Surrogate-model predictions

Formula, Symmetry, Case, Theory, Remark, Result
α-quartz SiO2, -, complex of Be on the Si site and a N atom occupying an O site, estimated HSE06, shallow levels aren't counted, -1/-2 thermodynamic level (from VBM) 4.77 eV
monoclinic HfO2, -, nearest-neighbor pair of an O vacancy and an As_O substitution, ML-HSE06, -, binding energy at E_F = mid-gap 1.92 eV
Cu2O, -, "-1 state of interstitial As, cuprite", ML-predicted HSE06, -, energy barrier for diffusion (excluding formation) 0.63 eV
GaP, F-43m, "Ca interstitial in the +2 charge state, zinc-blende", ML-predicted r2SCAN, -, migration barrier 1.46 eV
HfZrO4, Pc, "Ta on the Zr sublattice as a nearest neighbour of a single Se atom replacing O, an ordered alloy", ML-estimated HSE06, shallow levels aren't counted, "0/-1 level, VBM-referenced 4.78 eV"
bixbyite In2O3, Ia-3, H interstitial beside Si in place of one O atom, ML-estimated HSE06, shallow levels aren't counted, E(+1/0) − E_VBM 2.07 eV
β-Ga2O3, C2/m, Nb-on-Ga substitution immediately neighbouring a single Cl atom replacing O, estimated HSE06, -, binding energy (positive if they attract) (Cl_O(+1) + Nb_Ga(0) → Cl_O–Nb_Ga(+1)) -0.03 eV
silicon, -, +1 state of interstitially diffusing Pt, ML-r2SCAN, -, energy barrier for diffusion (excluding formation) 0.36 eV
zinc-blende SiGe, F-43m, "Fe interstitial beside a N_Ge substitution, an ordered alloy", ML-HSE06, shallow levels aren't counted, +1/0 thermodynamic level (from VBM) 0.35 eV
m-ZrO2, -, single Mg atom replacing Zr with an interstitial O atom as its nearest neighbour, estimated HSE06, shallow levels aren't counted, thermodynamic +1/0 level above the valence band 1 eV
HfSiO4, I41/amd, "Ta migration by the interstitial mechanism, zircon-type, charge +3", estimated r2SCAN, -, migration barrier 0.63 eV
β-Si3N4, -, C on N's site next to Sr on Si's site, surrogate HSE06, shallow levels aren't counted, ε(+1/0) above the valence band maximum 1.55 eV
diamond, -, Mg_C-Na_i pair, ML-predicted HSE06, -, "energy lowering upon pairing, Mg_C(-2) + Na_i(+1) → Mg_C–Na_i(-1) 3.44 eV"
tetragonal SrTiO3, I4/mcm, Ga_Ti substitutional defect directly beside Zn on the Ti sublattice, ML-estimated HSE06, -, binding energy (Fermi level at the host's own trapped hole's level) 0.57 eV
rutile (TiO2), -, Cu on the Ti site next to a Li atom occupying a Ti site, surrogate HSE06, -, reaction energy gain for Cu_Ti(-2) + Li_Ti(-3) → Cu_Ti–Li_Ti(-5) -0.25 eV
bulk hexagonal BN, -, O on N's site next to interstitial Cr, ML-estimated HSE06, shallow levels aren't counted, ε(+3/+2) referenced to the valence band edge 0.23 eV
ZrSiO4, I41/amd, silver in place of one zirconium atom paired with a sulfur atom occupying an oxygen site, surrogate HSE06, -, stabilization energy of the pair in Ag_Zr(-1) + S_O(+4) → Ag_Zr–S_O(+3) 4.31 eV
wurtzite GaN, -, germanium atom occupying a gallium site next to hafnium substituting for gallium, ML-HSE06, shallow levels aren't counted, thermodynamic +2/0 level above the valence band 3.19 eV
zinc-blende InP, -, Cl on P's site next to interstitial Cu, ML-estimated HSE06, -, fixed-charge binding energy for Cl_P(0) + Cu_i(+1) → Cl_P–Cu_i(+1) 0.29 eV
4H-SiC, P63mc, chlorine substituting for carbon next to a lithium interstitial, ML-HSE06, shallow levels aren't counted, transition level above valence band (+1/0) 2.42 eV
bulk 2H-MoS2, -, nearest-neighbor pair of substitutional zirconium on the molybdenum sublattice and oxygen in place of one sulfur atom, ML-predicted HSE06, -, complex binding energy with E_F at the conduction band's bottom 0.38 eV
rhombohedral LaAlO3, R-3c, N_O-Be_i pair, ML-predicted HSE06, shallow levels aren't counted, +6/+5 charge-state transition energy above the VBM 0.29 eV
wurtzite BeO, -, silicon on the beryllium site paired with substitutional silicon on the beryllium sublattice, estimated HSE06, shallow levels aren't counted, +4/+2 level relative to the VBM 4.74 eV
ZnS, F-43m, "Ta_Zn–V_Zn pair carrying total charge +1, zinc-blende", estimated r2SCAN, -, rate-limiting migration barrier 1.74 eV
diamond-cubic Ge, Fd-3m, complex of substitutional Bi on the Ge sublattice and an O atom at an interstitial site, ML-estimated HSE06, -, binding energy in the neutral charge state 0.01 eV
θ-Al2O3, C2/m, C_O substitutional defect next to the O vacancy, ML-predicted HSE06, shallow levels aren't counted, ε(+2/+1) above the valence band maximum 2.49 eV
"crystalline InGaZnO4, with Ga and Zn ordered in rows", -, nearest-neighbour pair of Si at a site normally held by Ga and Be on the Zn sublattice, surrogate HSE06, -, binding energy with the Fermi level at the valence band's top -0.18 eV
bulk 2H-WSe2, -, "Zn_W substitution paired with an extra, interstitial F atom", estimated HSE06, shallow levels aren't counted, (-1/-2) level measured from the valence band maximum 0.84 eV
zinc-blende ZnSe, -, "substitutional iron on the zinc sublattice next to an extra, interstitial hydrogen atom", estimated HSE06, shallow levels aren't counted, +1/-1 transition level relative to the CBM (downward) 0.68 eV
La2O3, -, "Co(i)(+3), hexagonal", ML-predicted HSE06, -, migration enthalpy 1.4 eV
wurtzite ZnO, P63mc, complex of Ca substituting for Zn and the H interstitial at nearest-neighbour separation, ML-HSE06, -, binding energy (Fermi level at mid-gap) 0.23 eV
zinc-blende AlAs, F-43m, nearest-neighbour pair of one Sc atom in place of a host Al atom and one Sb atom in place of a host Al atom, ML-estimated HSE06, -, binding energy of the pair in charge state +1 0.08 eV